Estimates for ideal, clean interfaces

AlInN$_{2}$(100) [wurtzite (11-20)]/GdAlO$_{3}$(001) interface
functional: surrogate r²SCAN+rVV10
work of separation W$_{sep}$: 2.42 J m⁻²

I-42m V3S(101) on P-4m2 InGaAs2(100) [zincblende (110)]
functional: surrogate r²SCAN+rVV10
remark: this method failed a lab check: work of separation
work of separation W$_{sep}$: 2.25 J m⁻²

Pm-3n Nb3Sn(111) on Pmn21 Ag3AsS4(010)
functional: surrogate r²SCAN+rVV10
remark: this method failed a lab check: work of separation
work of separation W$_{sep}$: 3.19 J m⁻²

Pm-3m FeRh(110) on P63/mcm Y5Si3(0001)
functional: surrogate r²SCAN+rVV10
work of separation W$_{sep}$: 2.84 J m⁻²